Learned estimates of DFT results for materials that may not exist:

Ca5F5H6O7Tl [P1, no. 1] by ML-r²SCAN+rVV10 -> estimated band gap 3.00 eV